However they are worded, all statements below give machine-learned estimates of the named method's results, not calculations or measurements. Some random noise has been added.

System: substitutional Ba paired with the Br_Ge substitutional defect at nearest-neighbour distance in Ge (Fd-3m); functional: ML-HSE06; pair binding energy (energy of the isolated neutral defects minus that of the neutral pair): about 3.1 eV.
With the ML-HSE06 functional, the defect-defect binding energy for the La_Ge substitutional defect adjacent to the Ti_i defect in germanium (remark: all defects neutral) works out to 2.1 eV.
ML-HSE06 predicts the neutral complex binding energy for the first-neighbour pair formed by the V_Ga defect and one Cl atom in an interstitial position in wurtzite GaN to be 4.77 eV.
ML-r2SCAN+rVV10 predicts the relaxed separation work (lower of the values for leaving the impurity on the film or on the substrate) for La2SiO5(-101) (X1 oxyorthosilicate structure) coated with Ru(0001), with a sheet density of 6.9e14 Cl atoms per cm² at the boundary (remark: this method failed a lab check: a work of adhesion's change between two substrates) to be 0.9 J/m².
Q: What is the ML-HSE06 binding energy (cost of moving the two defects far apart, all species neutral) for a defect pair in monolayer WSe2 with Br occupying one Se site next to an adsorbed Al atom? A: about 1.2 eV.
Going by ML-r2SCAN, the interface segregation energy (lowest-energy interface site minus semiconductor bulk site) for an interstitial Mn atom located at the Si(111)/Ta2B (relaxed from COD 1511330) boundary (remark: an idealized interface) should be -3.1 eV.
The interfacial dopant segregation energy that ML-r2SCAN assigns to the Zn_i defect at the interface between CaSi (CrB type) and Ge(001) (remark: an idealized interface) is -2.2 eV.
For the relaxed work of separation (cost per unit area of detaching the film, with the impurity on the more favourable face) for the Mo(110)/NbB(010) (CrB structure) boundary decorated with 12.0 atoms/nm² of O (remark: not checked against measurements), the ML-r2SCAN value is about 3.29 J/m².
With ML-r2SCAN, the minimum segregation energy (interface minus semiconductor interior, at the most favourable site) for an interstitial H atom at the interface of amorphous Ga2O3 on Ge(001) (remark: an idealized interface; a learned potential made the glass) is -2.5 eV.
